Surrogate-model predictions

At the ML-predicted r²SCAN+rVV10 level, the HfIr3(111)/V3Ge(111) interface shows a work of separation of 5.01 J/m².
According to ML-predicted r²SCAN+rVV10, the LaCu2(10-11)/AlInN2(110) [wurtzite (10-10)] interface (remark: this method failed a lab check: work of separation) has a work of separation of 2.54 J/m².
At the ML-predicted r²SCAN+rVV10 level, the NiSi2(111)/Li2ZrF6(10-11) interface (remark: this method failed a lab check: work of separation) shows a work of separation of 0.26 J/m².
According to ML-predicted r²SCAN+rVV10, the Ag3AsS3(11-20)/Cu2ZnSiTe4(001) interface has a work of separation of 0.73 J/m².
According to ML-predicted r²SCAN+rVV10, Pm-3m ZrRu(110) on P42/mnm TiO2(100) (remark: this method failed a lab check: work of separation) has a work of separation of 2.02 J/m².
According to ML-predicted r²SCAN+rVV10, the YPtSb(100)/Mg2Si(110) interface has a work of separation of 1.47 J/m².
At the ML-predicted r²SCAN+rVV10 level, P-3m1 BaMg2Sb2(0001) on Pnma SrCaSi(001) shows a work of separation of 1.32 J/m².
At the ML-predicted r²SCAN+rVV10 level, the Fe(110)/CuS2(100) interface shows a work of separation of 2.78 J/m².
According to ML-predicted r²SCAN+rVV10, the NdTe(100)/YPtSb(110) interface (remark: this method failed a lab check: work of separation) has a work of separation of 1.34 J/m².
According to ML-predicted r²SCAN+rVV10, the CuAl2(101)/V2GaC(0001) interface has a work of separation of 4.03 J/m².
According to ML-predicted r²SCAN+rVV10, the PtSi(011)/Ag2SiS3(10-1) interface (remark: this method failed a lab check: work of separation) has a work of separation of 0.81 J/m².
According to ML-predicted r²SCAN+rVV10, P4/mmm TiAl(101) on Fm-3m Pt(100) has a work of separation of 5.8 J/m².
According to ML-predicted r²SCAN+rVV10, the Ti(0001)/RuAl(110) interface has a work of separation of 5.09 J/m².
At the ML-predicted r²SCAN+rVV10 level, the Pd3S(110)/Nb(100) interface shows a work of separation of 4.74 J/m².
According to ML-predicted r²SCAN+rVV10, the Ag(001)/V2C(111) interface (remark: this method has passed no lab check, and failed one on pairs that react) has a work of separation of 2.45 J/m².
According to ML-predicted r²SCAN+rVV10, the NiGe(001)/CaMg2N2(10-11) interface (remark: this method failed a lab check: work of separation) has a work of separation of 1.46 J/m².
At the ML-predicted r²SCAN+rVV10 level, the VNi3(001)/LiBr(100) interface (remark: this method failed a lab check: work of separation) shows a work of separation of 0.63 J/m².
At the ML-predicted r²SCAN+rVV10 level, P4/mmm K2PdCl4(100) on Cmc21 Cs2Se3(110) shows a work of separation of 0.4 J/m².
According to ML-predicted r²SCAN+rVV10, P63/mmc Ru(0001) on F-43m AlAs(111)A (remark: this method failed a lab check: work of separation) has a work of separation of 2.47 J/m².
At the ML-predicted r²SCAN+rVV10 level, the LaGa2(10-12)/Mg3NF3(100) interface (remark: this method failed a lab check: work of separation) shows a work of separation of 1.08 J/m².
At the ML-predicted r²SCAN+rVV10 level, the Na(110)/TaN-terminated tungsten carbide-type TaN(10−11) interface (remark: this method has passed no lab check, and failed one on pairs that react) shows a work of separation of 1.25 J/m².
At the ML-predicted r²SCAN+rVV10 level, the FeBO3(0001)/InBO3(10-14) interface shows a work of separation of 0.74 J/m².
According to ML-predicted r²SCAN+rVV10, the Nb4N5(100)/V(110) interface has a work of separation of 4.35 J/m².
According to ML-predicted r²SCAN+rVV10, the Nb3Au(111)/Ca2PI(0001) interface (remark: this method failed a lab check: work of separation) has a work of separation of 0.59 J/m².
At the ML-predicted r²SCAN+rVV10 level, the Al3Sc(111)/Nb2C(01−11) interface (remark: this method has passed no lab check, and failed one on pairs that react) shows a work of separation of 3.07 J/m².
At the ML-predicted r²SCAN+rVV10 level, the Pd7Se4(010)/CoAl(111) interface shows a work of separation of 3.53 J/m².
At the ML-predicted r²SCAN+rVV10 level, the SrSn(010)/Ni2In3(0001) interface shows a work of separation of 1.1 J/m².
At the ML-predicted r²SCAN+rVV10 level, the MnPd(101)/V3Ge(110) interface shows a work of separation of 4.56 J/m².
At the ML-predicted r²SCAN+rVV10 level, Pm-3m VTc(111) on Pnma AlO2H(100) (remark: this method failed a lab check: work of separation) shows a work of separation of 0.82 J/m².
According to ML-predicted r²SCAN+rVV10, the TaB(010)/TmIn3(111) interface has a work of separation of 3.47 J/m².
At the ML-predicted r²SCAN+rVV10 level, the TiO(20-1)/hexagonal NbN(10-12) interface shows a work of separation of 3.76 J/m².
According to ML-predicted r²SCAN+rVV10, the PaN(100)/BaTe(100) interface (remark: this method failed a lab check: work of separation) has a work of separation of 0.79 J/m².